# Learned estimates of DFT results for materials that may not exist (not simulated directly)

When RbV4Se3 in P4/mmm is calculated with ML-r2SCAN, the universal anisotropy index is 1.82.